Neither calculated nor measured, every value below is a machine-learned model's estimate of what the named method would find. Some random noise has been added.

[estimated HSE06] The binding energy (drop in energy from two distant neutral defects to one neutral pair) for a defect pair in SiGe, ordered as zinc blende (the real alloy is random) with a single vanadium interstitial next to the Sr-on-Si substitution is 2.9 eV.
The impurity-modified work of separation obtained with estimated r2SCAN for CoAl(110) on LiAlO2(100) (γ-LiAlO2 structure) with C at a dose of 4.2e14 cm^-2 between them (remark: not checked against measurements) is about 0.3 J/m².
Method: estimated r2SCAN; property: interfacial segregation energy; structure: a substitutional B atom at the interface of Si(110) with an overlayer of YC2 (remark: an idealized interface); value: -0.8 eV.
Entry for amorphous Nb2O5 on Si(001) with one F atom in an interstitial position at the interface (remark: an idealized interface; a learned potential made the glass): estimated r2SCAN segregation energy (best interface site versus semiconductor bulk, negative values favour pile-up) = -2.6 eV.
This section concerns the Nb3Rh/Si(110) interface with the Au_i defect (remark: an idealized interface), whose best-site segregation energy (interface minus semiconductor interior) in estimated r2SCAN is about -2.39 eV.
